the TaB(101)/TiN(001) interface was studied in ML-r2SCAN+rVV10 (remark: this method failed a lab check), where its reversible work per unit area to separate the interface into two free surfaces equals 2.51 J/m2.

Within ML-r2SCAN+rVV10, the WO2(111)/Na(110) interface (remark: this method failed a lab check) is found to have a reversible work per unit area to separate the interface into two free surfaces of 1.36 J/m2.

the Mo5Si3(101)/Nb(110) interface was studied in ML-r2SCAN+rVV10 (remark: this method failed a lab check), where its reversible work per unit area to separate the interface into two free surfaces equals 4.61 J/m2.

Pd(001) on OsB2(110) (ruthenium diboride structure) was studied in ML-r2SCAN+rVV10 (remark: this method failed a lab check), where its reversible work per unit area to separate the interface into two free surfaces equals 4.15 J/m2.

the OsB2(210)/TiN(001) interface was studied in ML-r2SCAN+rVV10 (remark: this method failed a lab check), where its reversible work per unit area to separate the interface into two free surfaces equals 2.11 J/m2.

Co(0001) on Mo-ended SrMoO3(001) (cubic perovskite structure) was studied in ML-r2SCAN+rVV10 (remark: this method failed a lab check), where its reversible work per unit area to separate the interface into two free surfaces equals 2.32 J/m2.

the Sc2O3(110)/Zn(0001) interface was studied in ML-r2SCAN+rVV10 (remark: this method failed a lab check), where its reversible work per unit area to separate the interface into two free surfaces equals 0.82 J/m2.

Sb(0001) on TiC(001) (rock salt structure) was studied in ML-r2SCAN+rVV10 (remark: this method failed a lab check), where its reversible work per unit area to separate the interface into two free surfaces equals 0.61 J/m2.

Within ML-r2SCAN+rVV10, the BaO-terminated BaTiO3(001)/Pb(111) interface (remark: this method failed a lab check) is found to have a reversible work per unit area to separate the interface into two free surfaces of 0.40 J/m2.

Within ML-r2SCAN+rVV10, the TaN-terminated Ta2N(10−11)/Pd(001) interface (remark: this method failed a lab check) is found to have a reversible work per unit area to separate the interface into two free surfaces of 3.69 J/m2.

Within ML-r2SCAN+rVV10, the C49-type TiSi2(010)/Sr(001) interface (remark: this method failed a lab check) is found to have a reversible work per unit area to separate the interface into two free surfaces of 1.62 J/m2.

Within ML-r2SCAN+rVV10, the Mo-terminated Mo2B(001)/Ta(110) interface (remark: this method failed a lab check) is found to have a reversible work per unit area to separate the interface into two free surfaces of 5.45 J/m2.